Estimates, from a fitted model

Columns: ML-estimated Debye temperature [kelvin]; ML-estimated Young's modulus [GPa]
DyGaNi₂: 290 126
Bi₂Ni: 158 56
SrPAu₃: 167 74
Ga4(As2S6)3: 217 30.1
Mn0.7VFeCo0.3Si: 595 310
Pt(SO₄)₂: 307 58
MgPH4ClO3: 361 37.1
Al₇In₂As₉: 345 96